Machine-learning estimates, not calculations

surrogate r2SCAN+rVV10 gives W(111) (Pm3̄n) grown on MoTe₂(001) (P2₁/m) an ideal work of separation of 2.39 J/m2. surrogate r2SCAN+rVV10 gives AuSn₄(110) (Ccce) grown on CaO(100) (Fm3̄m) (remark: this method failed a lab check: work of separation) an ideal work of separation of 0.81 J/m2. surrogate r2SCAN+rVV10 predicts that YPt₂(110) (Fd3̄m) grown on Cu(110) (Fm3̄m) has an ideal work of separation of 3.4 J/m2. surrogate r2SCAN+rVV10 predicts that Cmcm HfGe2(001) on C2/m CoGe(100) has an ideal work of separation of 2.56 J/m2.